- CsAc3Sb2Se2(0001) surface (space group R-3m, #166): ML-r2SCAN+rVV10 IP 1.5 eV
- Ca2CrNbO6(110) surface (space group Fm-3m, #225): ML-r2SCAN+U IP 5.3 eV
- Mg3Ca2LuAlHf5O18(100) surface (space group P21/m, #11): ML-DFT-r2SCAN IP 5.9 eV
- GaTi2VO8(010) surface (space group Pc, #7): ML-r2SCAN+rVV10 IP 7.9 eV
- NdInO3(11-20) surface (space group R3c, #161): ML-DFT-r2SCAN (remark: 4f levels left out) IP 6.1 eV
- LaDyBi2I2Cl2(010) surface (space group C2/c, #15): ML-DFT-r2SCAN (remark: 4f levels left out) IP 4.6 eV
- TeO3 (space group P31m), (10-10) surface: ML-DFT-r2SCAN IP 8.6 eV
- BaZrIr2O6 (space group P63/m), (0001) surface: ML-DFT-r2SCAN IP 1.3 eV